Neural-network predictions for possibly hypothetical materials (not first-principles results)

Crystal  Symmetry  Functional  Absorption of a small sphere in water (700 to 1350 nm) [μm²/μm³]
Hf2Nb2Tc4W7  R-3m  ML-r²SCAN  3.36